Learned estimates of DFT results for known or invented materials (not calculations).

With ML-DFT (r2SCAN), we obtain for an amorphous SiO2–HfO2 dielectric stack incorporating a layer of V–Be–O with cation fractions of 75% V and 25% Be (remark: a learned potential made the glass; this method failed a lab check; the HfO2 is largely crystalline) a Vth change of -0.088 V.

Calculations on an amorphous SiO2–HfO2 dielectric stack incorporating a layer of In–Mo–O with cation fractions of 75% In and 25% Mo with ML-DFT (r2SCAN) (remark: a learned potential made the glass; this method failed a lab check; the HfO2 is largely crystalline) yield a Vth change of -0.157 V.

With ML-DFT (r2SCAN), we obtain for an amorphous SiO2–HfO2 dielectric stack incorporating a layer of Ta–U–O with cation fractions of 75% Ta and 25% U (remark: a learned potential made the glass; this method failed a lab check; the HfO2 is largely crystalline) a Vth change of -0.274 V.

With ML-DFT (r2SCAN), we obtain for amorphous SiO2/HfO2 with an oxide layer of 75% Li and 25% C (remark: a learned potential made the glass; this method failed a lab check; the HfO2 is largely crystalline) a Vth change of -0.913 V.

With ML-DFT (r2SCAN), we obtain for an amorphous SiO2–HfO2 dielectric stack incorporating a layer of Li–Pr–O with cation fractions of 75% Li and 25% Pr (remark: a learned potential made the glass; this method failed a lab check; the HfO2 is largely crystalline) a Vth change of -0.809 V.

Calculations on an amorphous SiO2–HfO2 dielectric stack incorporating a layer of P–Ti–O with cation fractions of 75% P and 25% Ti with ML-DFT (r2SCAN) (remark: a learned potential made the glass; this method failed a lab check; the HfO2 is largely crystalline) yield a Vth change of -0.424 V.

With ML-DFT (r2SCAN), we obtain for an amorphous SiO2–HfO2 dielectric stack incorporating a layer of Gd–Li–O with cation fractions of 75% Gd and 25% Li (remark: a learned potential made the glass; this method failed a lab check; the HfO2 is largely crystalline) a Vth change of -0.616 V.

Calculations on an amorphous SiO2–HfO2 dielectric stack incorporating a layer of Tl–Ga–O with cation fractions of 50% Tl and 50% Ga with ML-DFT (r2SCAN) (remark: a learned potential made the glass; this method failed a lab check; the HfO2 is largely crystalline) yield a Vth change of -0.760 V.